Estimates, from a fitted model

Columns: ML-estimated fundamental band gap [eV]; ML-estimated high-frequency dielectric constant
Ta2FeNO5 | 1.62 5.6
La2TlClO4 | 2.77 4.30
gallium copper silver selenide (Ga5.187Cu1.0631Ag0.1589Se7.591) | 1.77 7.0
RbBa0.7Sr0.3H3Pd | 2.61 4.48
KSbGe2S5.8Se0.2 | 2.38 5.8
ordered GaTe0.5Se0.5 | 1.67 8.2
Mn0.87Ba0.13S | 2.22 6.3
KGeP | 1.27 7.8
Rb1.6Bi0.4VCuS4 | 1.37 5.5
Zn2TeS [Fm-3m] | 1.87 8.5
K2Ca3(B4O7)4 | 5.68 2.47
LiScSb4Te8 | 0.47 21.8
lutetium neodymium vanadium oxide (Lu0.43Nd0.57VO4) [I4_1/amd, No. 141] | 3.59 3.95
K4Ge(AsSe3)4 | 1.66 6.1
Ag2MgSiS4 | 3.27 5.1
Cu0.675Ga0.496Al0.124Ge0.365S2 | 2.31 6.2
potassium vanadium sulfide (KVS3) | 1.28 5.5
Ag2Al2Te3O | 1.84 7.1
K2AgSbS3 | 2.24 4.85
tin osmium sulfide (SnOsS) | 0.91 16.0
Te0.5O0.5 | 2.18 7.5
nickel aluminum boride (NiAlB14) [Imma, No. 74] | 1.56 8.9
barium lutetium silver sulfide (BaLuAgS3) | 2.55 5.8
Li4Ba3Si2N6 | 2.91 4.99